SrYAg₂ [P4/mmm] by ML-r2SCAN -> ε2 at 0.75 eV excluding the intraband (Drude) term 32.1
Ti12In3Ga [P4/mmm] by ML-r2SCAN -> bulk resistivity × electron mean free path 20.8 ×10⁻¹⁶ Ω m²
Tc₂NiRh₅ [I4/mmm] by ML-r2SCAN -> mean sound speed 4.05 km s⁻¹
Pd₆Ag₅Mg [Immm] by ML-r2SCAN -> ρ_calc 10.5 g/cc